Machine-learning estimates, not calculations

Formula & Space group & Case & Functional & Result \\
\hline
LaAlO3 & R-3c & interstitial Cr [+1], rhombohedral & surrogate r2SCAN & kinetic barrier to long-range diffusion 1.84 eV \\
BAs & F-43m & Ag_B with a neighbouring V_B [+1], zinc-blende & ML-r2SCAN & migration barrier 3.4 eV \\
4H-SiC & - & interstitial Mn, q = +2 & ML-r2SCAN & activation energy for migration 2.91 eV \\